# Machine-learning estimates

Bi2OS2(001) (P4/nmm)/CuGaSe2(110) (I-42d) junction by ML-r2SCAN+rVV10 (remark: this method failed a lab check) -> work of separation 0.41 J m⁻²
Cmcm CaPtO3(010) on I4/m Nb21S8(100) by ML-r2SCAN+rVV10 (remark: this method failed a lab check) -> work of separation 5.13 J m⁻²
HfO2(110) (Fm-3m)/Ba2ZnAs2(010) (Ibam) junction, fit 3 by ML-r2SCAN+rVV10 (remark: this method failed a lab check) -> work of separation 1.00 J m⁻²
NbB2(10-11) (P6/mmm)/CdGeAs2(101) (I-42d) junction by ML-r2SCAN+rVV10 (remark: this method failed a lab check) -> work of separation 1.31 J m⁻²
Ni3S2(10-11) (R32)/ThN(111) (Fm-3m) junction, fit 3 by ML-r2SCAN+rVV10 (remark: this method failed a lab check) -> work of separation 3.40 J m⁻²
Zr(0001) (P63/mmc)/V3S(110) (I-42m) junction by ML-r2SCAN+rVV10 (remark: this method failed a lab check) -> work of separation 3.50 J m⁻²
GdScO3(001) (Pnma)/CuInO2(01-12) (R-3m) junction by ML-r2SCAN+rVV10 (remark: this method failed a lab check) -> work of separation 1.69 J m⁻²
R-3m Sb(0001) on P6/mmm Li3N(10-10) by ML-r2SCAN+rVV10 (remark: this method failed a lab check) -> work of separation 0.53 J m⁻²
Ag(111) (Fm-3m)/ZnSb2O6(100) (P42/mnm) junction by ML-r2SCAN+rVV10 (remark: this method failed a lab check) -> work of separation 1.15 J m⁻²
W(100) (Pm-3n)/InNbO4(010) (P2/c) junction by ML-r2SCAN+rVV10 (remark: this method failed a lab check) -> work of separation 2.77 J m⁻²
TmTl(110) (Pm-3m)/NiO(100) (Fm-3m) junction by ML-r2SCAN+rVV10 (remark: this method failed a lab check) -> work of separation 2.38 J m⁻²
Cu2SnTe3(010) (Imm2)/Ge(110) (Fd-3m) junction by ML-r2SCAN+rVV10 (remark: this method failed a lab check) -> work of separation 1.22 J m⁻²
I-42d CdSnP2(110) on Pm-3n Nb3Sn(100), fit 3 by ML-r2SCAN+rVV10 (remark: this method failed a lab check) -> work of separation 2.82 J m⁻²
R-3m MoB2(10-14) on Fm-3m Na2O(111) by ML-r2SCAN+rVV10 (remark: this method failed a lab check) -> work of separation 0.71 J m⁻²
P63/mmc Ta2AlC(0001) on R-3c Al2O3(01-12), fit 3 by ML-r2SCAN+rVV10 (remark: this method failed a lab check) -> work of separation 2.08 J m⁻²
Co2MnSn(111) (Fm-3m)/SnO2(100) (P42/mnm) junction, fit 3 by ML-r2SCAN+rVV10 (remark: this method failed a lab check) -> work of separation 2.35 J m⁻²
NbSb2(10-1) (C2/m)/PdHg(110) (P4/mmm) junction by ML-r2SCAN+rVV10 (remark: this method failed a lab check) -> work of separation 1.36 J m⁻²
AlGaAs2(100) (P-4m2) [zincblende (110)]/HfRu(100) (Pm-3m) junction by ML-r2SCAN+rVV10 (remark: this method failed a lab check) -> work of separation 2.94 J m⁻²
P63/mcm Y5Si3(0001) on C2/c Al2Ge2O7(11-1) by ML-r2SCAN+rVV10 (remark: this method failed a lab check) -> work of separation 2.92 J m⁻²
Pm-3m K3AuO(100) on Fm-3m Ba2MgWO6(100) by ML-r2SCAN+rVV10 (remark: this method failed a lab check) -> work of separation 1.73 J m⁻²
Ba3As2O8(01-12) (R-3m)/MgO2H2(0001) (P-3m1) junction, fit 2 by ML-r2SCAN+rVV10 (remark: this method failed a lab check) -> work of separation 0.57 J m⁻²
Re(10-10) (P63/mmc)/GeF2(011) (P212121) junction by ML-r2SCAN+rVV10 (remark: this method failed a lab check) -> work of separation 1.41 J m⁻²
SrCaGe(100) (Pnma)/KPrTe2(10-14) (R-3m) junction by ML-r2SCAN+rVV10 (remark: this method failed a lab check) -> work of separation 0.66 J m⁻²
SiC(110) (F-43m)/AlN(11-20) (P63mc) junction by ML-r2SCAN+rVV10 (remark: this method failed a lab check) -> work of separation 2.99 J m⁻²